a-Zr₀.₅₇Ca₀.₄₃O₁.₅₇ by ML-r2SCAN+rVV10 (remark: a learned potential made the glass) -> elastic modulus 105 GPa